Estimated by a model fitted to DFT

Within estimated DFT-HSE06, the Cu-Ti pair (Cu(i)–Ti(Al)) in θ-aluminum oxide is found to have a binding energy of the complex (EF at the VBM, positive if bound) of -1.41 eV.
Within estimated DFT-HSE06, the P-La pair (P(N)–La(Si)) in β-silicon nitride is found to have a binding energy of the complex (La(Si)^0 + P(N)^0 → (La(Si)–P(N))^0, positive if bound) of 1 eV.